{"compound": "amorphous 87SiO2–7.9La2O3–5.1B2O3 (mol%)", "method": "ML-r2SCAN+rVV10", "remark": "a learned potential made the glass", "mass density ρm [g/cm^3]": 2.86}
{"compound": "amorphous Si14Ge10Sr50S26", "method": "ML-r2SCAN+rVV10", "remark": "a learned potential made the glass", "mass density ρm [g/cm^3]": 3.78}
{"compound": "amorphous Ge13Se48Te39", "method": "ML-r2SCAN+rVV10", "remark": "a learned potential made the glass", "mass density ρm [g/cm^3]": 4.89}
{"compound": "amorphous 45.5Al2O3–50.7ZrO2–3.7La2O3 (mol%)", "method": "ML-r2SCAN+rVV10", "remark": "a learned potential made the glass", "mass density ρm [g/cm^3]": 4.29}
{"compound": "amorphous 74.2SiO2–15.1B2O3–10.7Ta2O5 (mol%)", "method": "ML-r2SCAN+rVV10", "remark": "a learned potential made the glass", "mass density ρm [g/cm^3]": 3.12}
{"compound": "amorphous 34.7ZrO2–15.6Al2O3–25.4HfO2–24.3SrO (mol%)", "method": "ML-r2SCAN+rVV10", "remark": "a learned potential made the glass", "mass density ρm [g/cm^3]": 5.56}
{"compound": "amorphous Si0.4Ta0.36Zr0.24O1.254N0.618", "method": "ML-r2SCAN+rVV10", "remark": "a learned potential made the glass", "mass density ρm [g/cm^3]": 5.74}
{"compound": "amorphous 70.1TeO2–29.9La2O3 (mol%)", "method": "ML-r2SCAN+rVV10", "remark": "a learned potential made the glass", "mass density ρm [g/cm^3]": 5.70}
{"compound": "amorphous Ni59P27Hf8B6", "method": "ML-r2SCAN", "remark": "a learned potential made the glass", "mass density ρm [g/cm^3]": 8.18}
{"compound": "amorphous Ge51Si6S43", "method": "ML-r2SCAN+rVV10", "remark": "a learned potential made the glass", "mass density ρm [g/cm^3]": 3.69}
{"compound": "amorphous Fe62B21Nb17", "method": "ML-r2SCAN", "remark": "a learned potential made the glass", "mass density ρm [g/cm^3]": 7.60}
{"compound": "amorphous Si90Sr6Ge4 oxide", "method": "ML-r2SCAN+rVV10", "remark": "a learned potential made the glass", "mass density ρm [g/cm^3]": 2.44}